Neural-network predictions for materials that may not exist (not first-principles results):

## CuAu(101) on top of spinel-structured MgGa2O4(001)
ML-r²SCAN+rVV10 results
remark: this method failed a lab check
work of separation: 0.81 J/m²

## Pd(001) on top of SiC(11−20) (4H type)
ML-r²SCAN+rVV10 results
remark: this method failed a lab check
work of separation: 3.54 J/m²

## W(110) on top of ZrO2(−111) (baddeleyite type)
ML-r²SCAN+rVV10 results
remark: this method failed a lab check
work of separation: 1.85 J/m²

## TiAl(101) on BeAl2O4(101) (olivine structure)
ML-r²SCAN+rVV10 results
remark: this method failed a lab check
work of separation: 1.76 J/m²

## Ir(111) on top of wurtzite-structured GaN(10−10)
ML-r²SCAN+rVV10 results
remark: this method failed a lab check
work of separation: 2.36 J/m²

## Ir(001) on top of MnP-structured NiSi(011)
ML-r²SCAN+rVV10 results
remark: this method failed a lab check
work of separation: 4.73 J/m²

## Co(0001) on SnO2(100) (rutile structure)
ML-r²SCAN+rVV10 results
remark: this method failed a lab check
work of separation: 1.95 J/m²

## Pb(111) on top of matlockite-structured LaOCl(001)
ML-r²SCAN+rVV10 results
remark: this method failed a lab check
work of separation: 0.26 J/m²

## Al3Sc(111) on top of zircon-structured HfSiO4(100)
ML-r²SCAN+rVV10 results
remark: this method failed a lab check
work of separation: 0.93 J/m²

## Ta(110) on N-ended TaN(0001) (tungsten carbide structure)
ML-r²SCAN+rVV10 results
remark: this method failed a lab check
work of separation: 6.29 J/m²

## Pt(111) on ZrSiO4(101) (zircon structure)
ML-r²SCAN+rVV10 results
remark: this method failed a lab check
work of separation: 1.18 J/m²

## Pd(111) on top of rock salt-structured NbN(001)
ML-r²SCAN+rVV10 results
remark: this method failed a lab check
work of separation: 3.08 J/m²

## Ca(111) on top of rutile-structured SnO2(110)
ML-r²SCAN+rVV10 results
remark: this method failed a lab check
work of separation: 3.20 J/m²

## Cu(111) on top of fluorite-structured CdF2(110)
ML-r²SCAN+rVV10 results
remark: this method failed a lab check
work of separation: 1.04 J/m²

## Re(0001) on top of X2 oxyorthosilicate-structured Y2SiO5(−111)
ML-r²SCAN+rVV10 results
remark: this method failed a lab check
work of separation: 1.31 J/m²

## Al(001) on top of ThH2-structured Pt2Si(112)
ML-r²SCAN+rVV10 results
remark: this method failed a lab check
work of separation: 3.00 J/m²